| Crystal | Symmetry | System | Theory | Remark | Result |
|---|---|---|---|---|---|
| amorphous Se₀.₄₃As₀.₂₃Sb₀.₂₁Ge₀.₁₃ | - | - | ML-r2SCAN+D3 | a learned potential made the glass | energy of formation per atom -0.07 eV/atom |
| interface between Sn(100) and LiF(110) | - | - | ML-r2SCAN+rVV10 with HSE06 band edges | - | barrier height ΦBn 6.11 eV |
| Ti3Cu on amorphous HfO2 | - | - | ML-r2SCAN | a learned potential made the glass | unrelaxed Wad 3.75 J m-2 |
| TaCr₂/CdSe(0001) | - | - | ML-r2SCAN | - | interfacial energy 0.77 J m-2 |
| tetragonal SrIr₂B₂C | I4/mmm, tetragonal | - | ML-r2SCAN | - | room-temperature resistivity 16.5 micro-ohm cm |
| amorphous La₀.₅₅Y₀.₃₆Hf₀.₀₉Ox | - | - | ML-r2SCAN | a learned potential made the glass | static dielectric constant 23.2 |
| ScGa3Al2 | P-3m1 | (01-11) surface | ML-r2SCAN | - | surface energy per unit area 0.88 J m-2 |
| monoclinic Cs₂Ag₂HfO₄ | C2/m, monoclinic | (111̄) facet | ML-r2SCAN | - | IP 3.59 eV |
| 1L-GaTe contacted by Ni(111) | - | - | ML-r2SCAN+rVV10 | - | work per unit area to rigidly separate the interface 1.14 J m-2 |
| Tl4SrTe3 | I4/mcm | N on Te's site | ML-HSE06 | further charges may be stable | (0/1-) level relative to the valence band maximum 0.00 eV |
| Na3PO4 | Pmn21 | (010) surface | ML-r2SCAN | - | IP 4.76 eV |
| amorphous Al69Li16Ti15 oxide | - | - | ML-r2SCAN+rVV10 | a learned potential made the glass | Young's modulus 136 GPa |